Estimated by a model fitted to DFT

Q: What does ML-estimated r²SCAN give for Cd-vacancy-assisted migration of Cd-site Ge in zinc blende CdTe (F-43m) (net charge 0)?
A: The migration barrier is 1.74 eV.

Task: estimate the ML-estimated HSE06 result for Bi hopping between interstitial positions in corundum Al2O3 (R-3c) (singly positive).
Answer: migration barrier 1.74 eV

Q: What does surrogate r²SCAN give for Ga-vacancy-assisted migration of Ga-site Hf in zinc blende GaP (F-43m) (doubly negative)?
A: The migration barrier is 2.14 eV.

Q: What does ML-estimated HSE06 give for La migration by the interstitial mechanism in YOF (R-3m) (rhombohedral, charge +3)?
A: The migration barrier is 2.45 eV.

Q: What does surrogate r²SCAN give for Re hopping between interstitial positions in monoclinic ZrO2 (P21/c) (triply positive)?
A: The migration barrier is 2.87 eV.

Q: What does ML-estimated r²SCAN give for O-vacancy-assisted migration of O-site Se in rock salt MgO (Fm-3m) (doubly positive)?
A: The migration barrier is 2.75 eV.

Q: What does ML-r²SCAN give for Si-vacancy-assisted migration of Si-site Nb in 4H-SiC (P63mc) (singly negative)?
A: The migration barrier is 4.44 eV.

Task: estimate the ML-r²SCAN result for Ni migration by the interstitial mechanism in Ge (Fd-3m) (diamond-cubic, charge +2).
Answer: migration barrier 0.42 eV

Q: What does ML-estimated HSE06 give for W hopping between interstitial positions in tetragonal SnO (P4/nmm) (net charge 0)?
A: The migration barrier is 1.49 eV.

Q: What does estimated HSE06 give for Mn migration by the interstitial mechanism in HfO2 (P21/c) (monoclinic, charge +1)?
A: The migration barrier is 3.09 eV.

Q: What does ML-predicted r²SCAN give for Cd hopping between interstitial positions in rhombohedral LiTaO3 (R3c) (net charge 0)?
A: The migration barrier is 0.95 eV.

Q: What does ML-estimated HSE06 give for S-vacancy-assisted migration of S-site Se in zinc blende ZnS (F-43m) (net charge 0)?
A: The migration barrier is 2.81 eV.